Surrogate-model predictions

[ML-estimated r2SCAN+rVV10] cubic MgAl₂O₄(110)/cubic Li₂AgSb(110) interface: ideal work of separation (W_sep) = 1.01 J/m2
[ML-estimated r2SCAN+rVV10] R-3c Ti2O3(01-12) on 4H SiC(11-20) (remark: this method failed a lab check: work of separation): ideal work of separation (W_sep) = 2.63 J/m2